Estimates, from a fitted model

# ML-estimated modulus of compression [GPa]; ML-estimated volume per atom [Å³]; ML-estimated Debye temperature [kelvin]; ML-estimated enthalpy of formation [eV/atom]; ML-estimated highest Raman-active frequency [cm-1]
MgAl2Se4 | 44 24 265 -1.24 432
V10.9Zr0.1Ge8 | 150 14.2 480 -0.40 361
K2Ce(AsO4)2 | 46 16.2 323 -2.28 898
GeC | 200 11.9 741 0.12 772
Eu3Al | 20 36 154 -0.27 155
Zr3P2 | 140 18.3 368 -1.38 377
RuAu2 | 200 15.7 237 0.22 188
Ba0.42Ni4Sb3.68Sn8.32 | 80 22 261 -0.27 205